Machine-learning estimates, not calculations

crystal  system  theory  remark  transition level above valence band (+7/+6) [eV]
monoclinic HfO₂  As_{O}-Feᵢ  surrogate hybrid DFT (HSE06)  shallow levels aren't counted  1.17